Machine-learned estimates follow: all values approximate what the named method would give, and none is a calculation or measurement. Some random noise has been added.

The ML-estimated hybrid DFT (HSE06) functional places the E_b (positive means attraction) for neutral defects for a defect pair of the sodium interstitial and a vacant germanium site in zincblende Si0.5Ge0.5 (F-43m, cubic, chemically ordered alloy) at 1.2 eV.
We report the ML-estimated hybrid DFT (HSE06) binding energy (positive if they attract) (between neutral defects) for a complex of the aluminum interstitial and copper-site carbon (Al_{i}–C_{Cu}) in Cu2O (Pn-3m) as 1.25 eV.
Property: film-substrate work of separation (including relaxation, with the impurity remaining on the surface where it is more stable); system: Ru(0001) deposited over nitrogen at 0.86 monolayer coverage on baddeleyite-structured ZrO$_{2}$(-111) (remark: not checked against measurements); ML-estimated DFT (r2SCAN) value: 0.03 J/m².
The entry for the Cr(110)/Ni$_{2}$Si(100) junction incorporating 6.8e14 atoms/cm² of sulfur (remark: this method has passed no lab check, and failed one on pairs that react) records the ML-estimated r2SCAN+rVV10 work of separation (relaxed separated slabs minus the joined interface, per unit area, with the impurity on its preferred side) as 1.1 J/m².
For the segregation energy for the GdSi (FeB type)/SiGe(001) interface with an extra ruthenium atom between lattice sites (remark: an idealized interface), the ML-estimated DFT (r2SCAN) value is -4.0 eV.
Based on ML-estimated hybrid DFT (HSE06), the pair binding energy (positive = bound) for neutral pair from neutral constituents for Br substituting for Si paired with Sc substituting for Si in zinc-blende SiGe (ordered mixed crystal) is estimated at 1.3 eV.
[ML-estimated DFT (r2SCAN)] The segregation energy (minimum dopant energy over interface sites minus its energy within the semiconductor) for an interface between Pt$_{3}$Si and SiGe(110) containing a substitutional beryllium atom (remark: an idealized interface) is -0.75 eV.
We consider an extra tantalum atom between lattice sites at the interface that Si(111) forms with IrGe (remark: an idealized interface), for which the ML-estimated DFT (r2SCAN) segregation energy (minimum dopant energy over interface sites minus its energy within the semiconductor) is about -2.8 eV.
For the relaxed work of adhesion of Ag(001) deposited over sulfur at a coverage of 1.08 ML on polar orthorhombic hafnia-structured ZrO$_{2}$(100) (remark: not checked against measurements), ML-estimated DFT (r2SCAN) yields 0.10 J/m².
Method: ML-estimated DFT (r2SCAN); property: segregation energy (final minus initial energy as the dopant leaves the semiconductor interior for the best interface site); structure: a single platinum interstitial at the Ta$_{2}$AlC (MAX phase)/Si(111) interface (remark: an idealized interface); value: -2.0 eV.
System: HfGe$_{2}$ on Si(001) with sodium at an interstitial site at the interface (remark: an idealized interface); functional: ML-estimated DFT (r2SCAN); best-site segregation energy (interface minus semiconductor interior): -1.2 eV.
The ML-estimated DFT (r2SCAN) functional places the segregation energy (minimum dopant energy over interface sites minus its energy within the semiconductor) for one zirconium atom in an interstitial position located at the Si(111)/Fe$_{3}$Si boundary (remark: an idealized interface) at about -4.0 eV.
